| formula | space group | system | method | remark | result |
|---|---|---|---|---|---|
| K2SnAs2O8 | P-3 | - | ML-r2SCAN and HSE06 | - | ε_∞ 2.61 |
| AlGaGe2Te | Imma | (100) surface | ML-r2SCAN+rVV10 | - | surface formation energy 0.84 J/m2 |
| Hf16Ca3SrC5N15 | Pmmm | - | ML-HSE06 hybrid DFT | - | estimated bandgap energy 0.00 eV |
| Ta(110) on W-ended WC(0001) (tungsten carbide structure) | - | - | ML-r2SCAN+rVV10 | this method failed a lab check | separation work 5.60 J/m2 |